Machine-learning estimates (not calculations)

Compound  Symmetry  System  Functional  Result
Au5Cu  P4/mmm  (2 0 1) surface plane  ML-RPBE  E_ads of OH (RPBE) 0.87 eV
InPdBe2  Fm-3m  (110) surface  an ML model of the study of adsorption in HSE06+D4 (starting from r2SCAN's structures)  E_ads of CH3 (HSE06+D4) 0.37 eV
Cs3Sb2Y  Ibam  (0 1 0) surface plane  an ML model of the study of adsorption in HSE06+D4 (starting from r2SCAN+rVV10's structures)  E_ads of CO (HSE06+D4) -0.30 eV
Zr2Co  I4/mmm  (001) surface  ML-RPBE  E_ads of CO (RPBE) -2.90 eV